# Approximate values from a learned model for materials that may not exist (not first-principles results)

tetragonal Nb3W2 (112) in #139 by ML-r2SCAN+rVV10 -> E_vac − EF 4.12 eV